Estimated by a model fitted to DFT

Task: estimate the surrogate r2SCAN+rVV10 result for MnTe (0001) with a MoC (10-10) overlayer (remark: this method failed a lab check: work of separation).
Answer: work of separation 1.06 J/m^2

Task: estimate the surrogate r2SCAN+rVV10 result for Y5Si3 (10-10) with a Cu3Al (001) overlayer.
Answer: work of separation 2.82 J/m^2

Task: estimate the surrogate r2SCAN+rVV10 result for WO3 (010) covered by Pb (111) (remark: this method failed a lab check: a work of adhesion's change between two substrates).
Answer: work of separation 0.47 J/m^2

Q: What does surrogate r2SCAN+rVV10 give for Rh (110) with a Pt2Ge (11-21) overlayer?
A: The work of separation is 3.77 J/m^2.

Task: estimate the surrogate r2SCAN+rVV10 result for RuO2 (100) with a LiGa (111) overlayer.
Answer: work of separation 2.6 J/m^2

Task: estimate the surrogate r2SCAN+rVV10 result for Ti2GaC (0001) with a ZrAl3 (101) overlayer.
Answer: work of separation 3.63 J/m^2

Q: What does surrogate r2SCAN+rVV10 give for PbSe (100) with a ScAs (100) overlayer (remark: this method failed a lab check: work of separation)?
A: The work of separation is 0.52 J/m^2.

Task: estimate the surrogate r2SCAN+rVV10 result for Ta2B (001) with a WN (10-10) overlayer.
Answer: work of separation 4.24 J/m^2

Task: estimate the surrogate r2SCAN+rVV10 result for InTaO4 (−111) covered by K (110) (remark: this method failed a lab check: a work of adhesion's change between two substrates).
Answer: work of separation 0.99 J/m^2

Task: estimate the surrogate r2SCAN+rVV10 result for Ti3AlC (110) with a Ta (110) overlayer.
Answer: work of separation 4.62 J/m^2

Q: What does surrogate r2SCAN+rVV10 give for B-terminated MgB2 (0001) covered by Al (001) (remark: this method has passed no lab check, and failed one on pairs that react)?
A: The work of separation is 4.03 J/m^2.

Q: What does surrogate r2SCAN+rVV10 give for TaN (10-10) (P-62m) with a HfTe5 (010) overlayer?
A: The work of separation is 1.36 J/m^2.

Task: estimate the surrogate r2SCAN+rVV10 result for FeSn (10-10) with a MgAu (110) overlayer.
Answer: work of separation 1.76 J/m^2

Task: estimate the surrogate r2SCAN+rVV10 result for Pm-3m NdHg(111) on P-3m1 Ta2C(01-11).
Answer: work of separation 2.38 J/m^2

Task: estimate the surrogate r2SCAN+rVV10 result for NiF2 (100) with a Si2CN4 (100) overlayer.
Answer: work of separation 1.33 J/m^2

Task: estimate the surrogate r2SCAN+rVV10 result for AlF3 (01-12) with a RuGe (100) overlayer.
Answer: work of separation 0.61 J/m^2

Q: What does surrogate r2SCAN+rVV10 give for HoTl (111) with a ScGe2 (010) overlayer?
A: The work of separation is 2.25 J/m^2.

Task: estimate the surrogate r2SCAN+rVV10 result for Ru-terminated RuSi (111) covered by Ca (111) (remark: this method has passed no lab check, and failed one on pairs that react).
Answer: work of separation 2.7 J/m^2

Q: What does surrogate r2SCAN+rVV10 give for IrO2 (101) with a Pt2Ge (10-10) overlayer?
A: The work of separation is 2.14 J/m^2.

Q: What does surrogate r2SCAN+rVV10 give for FeF2 (001) with an Ir (110) overlayer (remark: this method failed a lab check: work of separation)?
A: The work of separation is 1.59 J/m^2.

Task: estimate the surrogate r2SCAN+rVV10 result for monoclinic Al2O3 (100) with a SiTe2 (10-10) overlayer (remark: this method failed a lab check: work of separation).
Answer: work of separation 0.22 J/m^2

Q: What does surrogate r2SCAN+rVV10 give for P4/mmm TaRu(110) on Fm-3m KBr(100) (remark: this method failed a lab check: work of separation)?
A: The work of separation is 0.48 J/m^2.

Task: estimate the surrogate r2SCAN+rVV10 result for YB4 (100) with a Co2MnAl (111) overlayer.
Answer: work of separation 3.87 J/m^2

Task: estimate the surrogate r2SCAN+rVV10 result for P63/mmc Zr(0001) on P4/mmm CoPt(100).
Answer: work of separation 5.47 J/m^2

Q: What does surrogate r2SCAN+rVV10 give for MgCl2 (0001) with a Cu (100) overlayer (remark: this method failed a lab check: work of separation)?
A: The work of separation is 0.27 J/m^2.

Task: estimate the surrogate r2SCAN+rVV10 result for Ta-terminated Ta2AlC (0001) covered by Cu (001) (remark: this method has passed no lab check, and failed one on pairs that react).
Answer: work of separation 4.62 J/m^2

Task: estimate the surrogate r2SCAN+rVV10 result for ScAlN2 (100) [wurtzite (11-20)] with a Ti3Al (0001) overlayer (remark: this method failed a lab check: work of separation).
Answer: work of separation 3.17 J/m^2

Task: estimate the surrogate r2SCAN+rVV10 result for ScSi (010) with a body-centered cubic W (111) overlayer.
Answer: work of separation 3.59 J/m^2

Task: estimate the surrogate r2SCAN+rVV10 result for V5Si3 (100) with a MoGe2 (001) overlayer.
Answer: work of separation 4.2 J/m^2

Task: estimate the surrogate r2SCAN+rVV10 result for I4/mmm In(001) on Pa-3 PtAs2(110) (remark: this method failed a lab check: work of separation).
Answer: work of separation 1.82 J/m^2

Q: What does surrogate r2SCAN+rVV10 give for SrMoO4 (112) with a Ti5Te4 (110) overlayer (remark: this method failed a lab check: work of separation)?
A: The work of separation is 0.6 J/m^2.

Task: estimate the surrogate r2SCAN+rVV10 result for GaP (110) with a ScGe (010) overlayer (remark: this method failed a lab check: work of separation).
Answer: work of separation 1.41 J/m^2